Estimates, from a fitted model

# ML-estimated band gap [eV]
Cs3Sb0.42Bi1.58Cl9 is 2.9
Cu12As3.95P0.05S13 is 1.8
AgIn0.39Al0.61Se2 is 2.0
Al0.91B0.09N is 5.9
Al2SnGeS6 is 2.2
Rb2PdSe2 is 1.5
La2Pb2O5S2 is 2.2
InGa0.92Al0.08MgSe4 is 2.6